Machine-learning estimates, not calculations

## TaSi2 (0001)/Cu (111)
ML-estimated r2SCAN+rVV10 results
ideal work of separation (W_sep): 3.59 J m-2

## Y3Ge4 (001)/Y2C (0001)
ML-estimated r2SCAN+rVV10 results
ideal work of separation (W_sep): 2.11 J m-2

## BaNb7O9 (001)/Li3NbO4 (100)
ML-estimated r2SCAN+rVV10 results
remark: this method failed a lab check: work of separation
ideal work of separation (W_sep): 1.59 J m-2

## P63/mmc Mo2GaC(10-12) on Fm-3m Th(111)
ML-estimated r2SCAN+rVV10 results
ideal work of separation (W_sep): 3.45 J m-2

## FePt (101)/HfMo2 (110)
ML-estimated r2SCAN+rVV10 results
ideal work of separation (W_sep): 4.08 J m-2

## NbP (101)/RuO2 (110)
ML-estimated r2SCAN+rVV10 results
ideal work of separation (W_sep): 2.8 J m-2

## Rb3AuO (100)/GaAs (100)
ML-estimated r2SCAN+rVV10 results
ideal work of separation (W_sep): 1.36 J m-2

## Fe2B (001)/Ni3Si (100)
ML-estimated r2SCAN+rVV10 results
ideal work of separation (W_sep): 6.23 J m-2

## TiSi2 (001) (Fddd)/Ba2Nb5O9 (001)
ML-estimated r2SCAN+rVV10 results
ideal work of separation (W_sep): 1.82 J m-2

## hexagonal BN (0001)/Ba2PbO4 (001)
ML-estimated r2SCAN+rVV10 results
ideal work of separation (W_sep): 0.4 J m-2

## Mo3Al2C (100)/ZrRu (100)
ML-estimated r2SCAN+rVV10 results
ideal work of separation (W_sep): 4.81 J m-2

## V2AlC (0001)/YCu5 (0001)
ML-estimated r2SCAN+rVV10 results
ideal work of separation (W_sep): 4.55 J m-2

## Ta2C (0001)/Na2Se (110)
ML-estimated r2SCAN+rVV10 results
remark: this method failed a lab check: work of separation
ideal work of separation (W_sep): 1.29 J m-2

## MoSi2 (001)/K2PtS2 (001)
ML-estimated r2SCAN+rVV10 results
remark: this method failed a lab check: work of separation
ideal work of separation (W_sep): 0.36 J m-2

## tetragonal MoO2 (100)/LaPd3 (100)
ML-estimated r2SCAN+rVV10 results
ideal work of separation (W_sep): 1.97 J m-2

## PbI2 (0001)/Al5C3N (0001)
ML-estimated r2SCAN+rVV10 results
ideal work of separation (W_sep): 0.27 J m-2

## Be (0001)/KTaO3 (110) interface
ML-estimated r2SCAN+rVV10 results
remark: this method failed a lab check: a work of adhesion's change between two substrates
separation work: 0.97 J m-2

## HoMg (100)/Ir3Ge7 (110)
ML-estimated r2SCAN+rVV10 results
ideal work of separation (W_sep): 3.3 J m-2

## Ru7B3 (0001)/RbHoSe2 (0001)
ML-estimated r2SCAN+rVV10 results
remark: this method failed a lab check: work of separation
ideal work of separation (W_sep): 0.56 J m-2

## hexagonal Si3N4 (10-10)/AgCoO2 (0001)
ML-estimated r2SCAN+rVV10 results
ideal work of separation (W_sep): 1.76 J m-2

## V3B2 (110)/LuMg (111)
ML-estimated r2SCAN+rVV10 results
ideal work of separation (W_sep): 3.35 J m-2

## K (110)/MnBi (10-10)
ML-estimated r2SCAN+rVV10 results
ideal work of separation (W_sep): 0.94 J m-2

## Ti8C5 (01-15)/MgMoN2 (10-10)
ML-estimated r2SCAN+rVV10 results
remark: this method failed a lab check: work of separation
ideal work of separation (W_sep): 4.75 J m-2

## Pm-3n Nb3Pt(110) on Fm-3m ScB12(110)
ML-estimated r2SCAN+rVV10 results
ideal work of separation (W_sep): 5.73 J m-2

## PdSi (011)/CuTe (001)
ML-estimated r2SCAN+rVV10 results
ideal work of separation (W_sep): 0.61 J m-2

## Mo3B2 (100)/AlAs (110)
ML-estimated r2SCAN+rVV10 results
remark: this method failed a lab check: work of separation
ideal work of separation (W_sep): 2.62 J m-2

## Pm-3m BaSnO3(110) on P-3m1 Ba3MgNb2O9(11-20)
ML-estimated r2SCAN+rVV10 results
ideal work of separation (W_sep): 2.42 J m-2

## Li (100)/Ba2NF (10-14)
ML-estimated r2SCAN+rVV10 results
remark: this method failed a lab check: work of separation
ideal work of separation (W_sep): 0.72 J m-2

## LaRh (010)/Zn (0001)
ML-estimated r2SCAN+rVV10 results
ideal work of separation (W_sep): 1.76 J m-2

## Al (111)/VH2 (111)
ML-estimated r2SCAN+rVV10 results
ideal work of separation (W_sep): 1.81 J m-2

## Pm-3m Ni3Ge(110) on Pm-3m CoAl(110)
ML-estimated r2SCAN+rVV10 results
ideal work of separation (W_sep): 4.33 J m-2

## monoclinic Al2O3 (100)/BaGeF6 (01-12)
ML-estimated r2SCAN+rVV10 results
ideal work of separation (W_sep): 0.58 J m-2